Surrogate-model predictions

Pbam Ru5Si3(010) on Pm-3m TiIr3(110) | ML-predicted r²SCAN+rVV10 | work of separation (WoS): 6.24 J m-2
Y2BiO2 (101) (I4/mmm)/Nb5Te4 (110) (I4/m) | ML-predicted r²SCAN+rVV10 | work of separation (WoS): 0.79 J m-2
germanium (110) (Fd-3m)/sodium hydride (100) (Fm-3m) | ML-predicted r²SCAN+rVV10 | work of separation (WoS): 0.53 J m-2
aluminum carbide (0001) (R-3m)/KYS2 (0001) (R-3m) | ML-predicted r²SCAN+rVV10 | work of separation (WoS): 0.26 J m-2
hafnium digermanide (010) (Cmcm)/NbIr (100) (P4/mmm) | ML-predicted r²SCAN+rVV10 | work of separation (WoS): 4.5 J m-2
R-3m Bi(0001) on I4/mmm Nd2O2Te(103) | ML-predicted r²SCAN+rVV10 (remark: this method failed a lab check: work of separation) | work of separation (WoS): 0.4 J m-2
zinc (0001) (P6_3/mmc)/magnesium (0001) (P6_3/mmc) | ML-predicted r²SCAN+rVV10 | work of separation (WoS): 1.24 J m-2
MnPd (110) (P4/mmm)/Y3Ge4 (001) (Cmcm) | ML-predicted r²SCAN+rVV10 | work of separation (WoS): 2.62 J m-2
ZrRu (110) (Pm-3m)/tungsten diselenide (0001) (P6_3/mmc) | ML-predicted r²SCAN+rVV10 (remark: this method failed a lab check: work of separation) | work of separation (WoS): 1.22 J m-2
ZrNi3 (10-10) (P6_3/mmc)/Ni2In3 (01-11) (P-3m1) | ML-predicted r²SCAN+rVV10 | work of separation (WoS): 2.84 J m-2
P63/mmc Cr2AlC(0001) on Pm-3m FeCo(110) | ML-predicted r²SCAN+rVV10 | work of separation (WoS): 5.58 J m-2
AuSn (10-10) (P6_3/mmc)/thorium tetrachloride (001) (I4_1/amd) | ML-predicted r²SCAN+rVV10 (remark: this method failed a lab check: work of separation) | work of separation (WoS): 0.27 J m-2
titanium dioxide (101) (P4_2/mnm)/germanium dioxide (101) (P4_2/mnm) | ML-predicted r²SCAN+rVV10 | work of separation (WoS): 3.41 J m-2
terbium arsenate (100) (I4_1/amd)/indium arsenide (110) (F-43m) | ML-predicted r²SCAN+rVV10 | work of separation (WoS): 0.55 J m-2
zirconium silicon sulfide (001) (P4/nmm)/sodium iodide (100) (Fm-3m) | ML-predicted r²SCAN+rVV10 (remark: this method failed a lab check: work of separation) | work of separation (WoS): 0.22 J m-2
aluminum (100) (Fm-3m)/palladium (100) (Fm-3m) | ML-predicted r²SCAN+rVV10 | work of separation (WoS): 5.6 J m-2
Pd2B (010) (Pnnm)/BaNb4O6 (001) (P4/mmm) | ML-predicted r²SCAN+rVV10 | work of separation (WoS): 1.34 J m-2
iron platinum (101) (P4/mmm)/Ir3Si (110) (I4/mcm) | ML-predicted r²SCAN+rVV10 | work of separation (WoS): 4.29 J m-2
Pd4Se (001) (P-42_1c)/Cu3VS4 (100) (P-43m) | ML-predicted r²SCAN+rVV10 (remark: this method failed a lab check: work of separation) | work of separation (WoS): 1.88 J m-2
I4/mcm Zr2Si(101) on P-62m Pt2Ge(10-10) | ML-predicted r²SCAN+rVV10 | work of separation (WoS): 4.36 J m-2
Pm (0001) (P6_3/mmc)/niobium monoboride (111) (Cmcm) | ML-predicted r²SCAN+rVV10 | work of separation (WoS): 3.18 J m-2
NbIr (100) (P4/mmm)/palladium (110) (Fm-3m) | ML-predicted r²SCAN+rVV10 | work of separation (WoS): 6.31 J m-2
Pm-3m TmIn3(111) on 6H SiC(0001)B | ML-predicted r²SCAN+rVV10 (remark: this method failed a lab check: work of separation) | work of separation (WoS): 3.18 J m-2
ZrCoBi (110) (F-43m)/BiAlO3 (11-20) (R3c) | ML-predicted r²SCAN+rVV10 | work of separation (WoS): 2.37 J m-2
Pm-3m LiTl(110) on Fm-3m YSe(100) | ML-predicted r²SCAN+rVV10 | work of separation (WoS): 0.72 J m-2
I4/mmm BaO2(110) on Fm-3m RbF(100) | ML-predicted r²SCAN+rVV10 | work of separation (WoS): 0.32 J m-2
lanthanum oxyorthosilicate (100) (P2_1/c)/hafnium oxide (001) (P4_2/nmc) | ML-predicted r²SCAN+rVV10 | work of separation (WoS): 1.56 J m-2
Fm-3m NdSe(100) on I41/a SrZnF4(001) | ML-predicted r²SCAN+rVV10 (remark: this method failed a lab check: work of separation) | work of separation (WoS): 1.1 J m-2
carbon (0001) (P6_3/mmc)/strontium disulfide (100) (I4/mcm) | ML-predicted r²SCAN+rVV10 (remark: this method failed a lab check: work of separation) | work of separation (WoS): 0.27 J m-2
Pm-3m LuMg(100) on P-4m2 InGaP2(001) [zincblende (100)] | ML-predicted r²SCAN+rVV10 (remark: this method failed a lab check: work of separation) | work of separation (WoS): 3.04 J m-2
iridium (001)/cadmium fluoride (111) (fluorite type) stack | ML-predicted r²SCAN+rVV10 (remark: this method failed a lab check: a work of adhesion's change between two substrates) | interfacial cleavage energy: 0.89 J m-2
V3B4 (001) (Immm)/vanadium (100) (Im-3m) | ML-predicted r²SCAN+rVV10 | work of separation (WoS): 7.1 J m-2